# Predictions of a model fitted to DFT for known or invented materials

We ran ML-r2SCAN+rVV10 on C14H9ZnBrO5 (P2_1, monoclinic) and found that its predicted energy gap is 3.22 eV.
We ran ML-BEEF-vdW, on RPBE's structures on the (01-12) surface of Ta18Si2TeSe3 (P3m1) and found that its adsorption energy ΔE_H calculated with the BEEF-vdW functional is -0.88 eV.
When V3Pt4In5 (Pmmm, orthorhombic) is calculated with ML-DFT-r2SCAN, the modulus of rigidity is 56 GPa.
When the neutral point defect V_Mg in KMgAs (P4/nmm, tetragonal) (Mg-rich chemical potentials) is calculated with ML-DFT-r2SCAN, the E_form is 3.63 eV.
When SiAlYOxNy glass (Si:Al:Y = 61:35:4, O:N = 94:6) is calculated with an ML model of a learned potential, the density is 2.56 g/cm3.
When Mo(110) on top of La2O3(0001) is calculated with ML-r2SCAN+rVV10 with HSE06 band edges, the electron Schottky barrier is 1.34 eV.
When Bi(0001) on top of LiYF4(112) is calculated with ML-r2SCAN+rVV10 with HSE06 band edges, the electron Schottky barrier is 4.07 eV.
We ran ML-HSE06+SOC on AlP0.75Sb0.25/Si0.96875Ge0.03125 on InP(001) (remark: this method failed a lab check) and found that its hole barrier from AlP0.75Sb0.25 into Si0.96875Ge0.03125 is -0.26 eV.
When the point defect P_Au in Na3AuS2 (R-3c, rhombohedral) is calculated with an ML model of the study of a defect (r2SCAN, against HSE06's band edges) (remark: further charges may be stable), the defect formation enthalpy at mid-gap EF under the growth conditions most favourable to the defect is 1.50 eV.
When crystalline Nb3Mo on an a-HfO2 substrate, with 7 O/nm² at the interface is calculated with ML-DFT-r2SCAN (remark: a learned potential made the glass), the work of adhesion Wad for rigid separation is 3.01 J/m².
We ran ML-DFT-r2SCAN on Er3Cr2RuAuC5(112) (P-42m, tetragonal) and found that its work function Φ is 3.56 eV.
We ran ML-DFT-r2SCAN on AgPa3O8(10-12) (P-3m1, trigonal) and found that its surface formation energy is 0.85 J/m².